ML-DFT (r2SCAN) gives cubic SnLaIrRu (No. 216) a volume of 19.4 Å³/atom.